Estimated by a model fitted to DFT

According to ML-estimated r2SCAN+rVV10, the CuPd(110)–WSi-terminated W₅Si₃(110) (W5Si3 structure) interface (remark: this method has passed no lab check, and failed one on pairs that react) has a work of separation of 4.31 J m⁻².
At the ML-estimated r2SCAN+rVV10 level, the CuCrO₂(11̄02)/CuBSe₂(110) interface shows a work of separation of 0.61 J m⁻².
At the ML-estimated r2SCAN+rVV10 level, the AlF₃(101̄4)/AgLaOS(102) interface shows a work of separation of 1.01 J m⁻².
At the ML-estimated r2SCAN+rVV10 level, the Cd(0001)–V₂C(110) (ζ-Fe2N structure) interface (remark: this method has passed no lab check, and failed one on pairs that react) shows a work of separation of 2.27 J m⁻².
At the ML-estimated r2SCAN+rVV10 level, Im-3m Nb(110) on Fm-3m K2Se(111) (remark: this method failed a lab check: work of separation) shows a work of separation of 0.52 J m⁻².
At the ML-estimated r2SCAN+rVV10 level, the LuIr₂(100)/Ca(111) interface shows a work of separation of 2.74 J m⁻².
At the ML-estimated r2SCAN+rVV10 level, the PtCoO₂(0001)/CuBS₂(110) interface (remark: this method failed a lab check: work of separation) shows a work of separation of 3.04 J m⁻².
At the ML-estimated r2SCAN+rVV10 level, the NbRu(101)/CoGa₃(001) interface shows a work of separation of 3.65 J m⁻².
At the ML-estimated r2SCAN+rVV10 level, the Ta₂N(0001)/Ti(101̄0) interface shows a work of separation of 5.06 J m⁻².
At the ML-estimated r2SCAN+rVV10 level, the AlB2-type YSi₂(112̄0)/MgAg(100) interface shows a work of separation of 1.55 J m⁻².
At the ML-estimated r2SCAN+rVV10 level, the PtF₄(110)/Ar(111) interface shows a work of separation of 0.13 J m⁻².
According to ML-estimated r2SCAN+rVV10, the RuAl(110)/CuGaS₂(101) interface (remark: this method failed a lab check: work of separation) has a work of separation of 1.81 J m⁻².